Estimates from a network trained on simulations for real and hypothetical materials (not calculations).

| Crystal | Theory | Remark | Average cation coordination |
|---|---|---|---|
| W0.54Hf0.46O1.22N0.88 glass | ML-r2SCAN+rVV10 | a learned potential made the glass | 5.51 |
| amorphous Mg80Si20 oxide | ML-r2SCAN+rVV10 | a learned potential made the glass | 4.64 |
| amorphous Ta43Te33Zr24 oxide | ML-r2SCAN+rVV10 | a learned potential made the glass | 5.30 |
| GeO2/P2O5-doped SiO2 glass (15.3 mol% GeO2 and 9.3 mol% P2O5) | ML-r2SCAN+rVV10 | a learned potential made the glass | 4.04 |